ML estimates for possibly hypothetical materials (not first-principles results)

ML-hybrid DFT (HSE06) run on Sc4Al2O9(11-1) surface in P2_1/c, no. 14, from the bulk band edges finished: electron affinity χ = 1.6 eV
ML-hybrid DFT (HSE06) run on In6TeO12(11-26) surface in R-3, no. 148, from the bulk band edges finished: electron affinity χ = 5.0 eV
ML-r2SCAN+U run on KAl2O2(PO4)(P2O7) in C2/c, (11-1) surface, from the bulk band edges finished: electron affinity χ = 3.6 eV
ML-DFT (r2SCAN) run on BaSr3Ti4O12 in P4/mmm, (101) surface, from the bulk band edges finished: electron affinity χ = 3.4 eV
ML-DFT (r2SCAN) run on Ba2VO3N(001) surface in Pnma, no. 62, from the bulk band edges finished: electron affinity χ = 0.4 eV
ML-hybrid DFT (HSE06) run on CdLa2S4(111) surface in Fd-3m, no. 227, from the bulk band edges finished: electron affinity χ = 3.0 eV
ML-DFT (r2SCAN) run on Sr3ZrO5(101) surface in I4/mcm, no. 140, from the bulk band edges finished: electron affinity χ = 1.1 eV
ML-hybrid DFT (HSE06) run on Si2Te3As4S2(110) surface in P4_1, no. 76, from the bulk band edges finished: electron affinity χ = 3.9 eV
ML-DFT (r2SCAN) run on KS2 (dipotassium tetrasulfide) in I-42d, no. 122, (112) slab, from the bulk band edges finished: electron affinity χ = 2.3 eV
ML-r2SCAN+U run on MgPd2F6(100) surface in P4_2/mnm, no. 136, from the bulk band edges finished: electron affinity χ = 5.7 eV
ML-DFT (r2SCAN) run on SrHfV2O8(20-1) surface in C2/m, no. 12, from the bulk band edges finished: electron affinity χ = 4.4 eV
ML-DFT (r2SCAN) run on MgTa2Te6(001) surface in I422, no. 97, from the bulk band edges finished: electron affinity χ = 4.8 eV
ML-hybrid DFT (HSE06) run on Na6MgSO3(11-20) surface in P6_3mc, no. 186, from the bulk band edges finished: electron affinity χ = 0.5 eV
ML-r2SCAN+rVV10 run on Mn3VSe4 in Cmm2, (010) surface, from the bulk band edges finished: electron affinity χ = 4.3 eV
ML-hybrid DFT (HSE06) run on K2ZrF6 in P-3m1, (10-12) surface, from the bulk band edges finished: electron affinity χ = 1.5 eV
ML-r2SCAN+rVV10 run on RbCaMo4S6(11-1) surface in C2/c, no. 15, from the bulk band edges finished: electron affinity χ = 3.3 eV
ML-hybrid DFT (HSE06) run on ZnInSbTe(01-18) surface in R3m, no. 160, from the bulk band edges finished: electron affinity χ = 4.1 eV
ML-hybrid DFT (HSE06) run on SrSc3O(AsO4)3 in P21/m, (001) surface, from the bulk band edges finished: electron affinity χ = 2.0 eV
ML-hybrid DFT (HSE06) run on MnV4O12(1-10) surface in P1, no. 1, from the bulk band edges finished: electron affinity χ = 6.5 eV
ML-hybrid DFT (HSE06) run on BeZnTeSe in P4/n, (100) surface, from the bulk band edges finished: electron affinity χ = 3.0 eV
ML-hybrid DFT (HSE06) run on Zn2SnGeP4(110) surface in I-4, no. 82, from the bulk band edges finished: electron affinity χ = 3.8 eV
ML-hybrid DFT (HSE06) run on La6N3O4Br(101) surface in Pnma, no. 62, from the bulk band edges finished: electron affinity χ = 1.4 eV
ML-DFT (r2SCAN) run on B4Ti3O12(01-2) surface in P-1, no. 2, from the bulk band edges finished: electron affinity χ = 5.0 eV
ML-hybrid DFT (HSE06) run on La4Ge3S12 in R3c, (11-20) surface, from the bulk band edges finished: electron affinity χ = 3.5 eV
ML-hybrid DFT (HSE06) run on AgNiIn2Se4(110) surface in I-4, no. 82, from the bulk band edges finished: electron affinity χ = 4.9 eV
ML-hybrid DFT (HSE06) run on Ac4Ge3S3N6 in Pnnm, (031) surface, from the bulk band edges finished: electron affinity χ = 1.7 eV
ML-hybrid DFT (HSE06) run on Y3Cu3Sb4(100) surface in I-43d, no. 220, from the bulk band edges finished: electron affinity χ = 3.6 eV
ML-r2SCAN+rVV10 run on C18H20Cu2I2N2Pt4S2(1-11) surface in P-1, no. 2, from the bulk band edges finished: electron affinity χ = 3.6 eV
ML-DFT (r2SCAN) run on Pb8Ti15TcO39N in Cm, (001) surface, from the bulk band edges finished: electron affinity χ = 3.1 eV
ML-r2SCAN+rVV10 run on Y2CI2(001) surface in P2/m, no. 10, from the bulk band edges finished: electron affinity χ = 4.4 eV
ML-hybrid DFT (HSE06) run on LiY2AgSe4(010) surface in P1, no. 1, from the bulk band edges finished: electron affinity χ = 3.4 eV
ML-hybrid DFT (HSE06) run on Sc3HfSi4O13N(111) surface in P2/m, no. 10, from the bulk band edges finished: electron affinity χ = 2.6 eV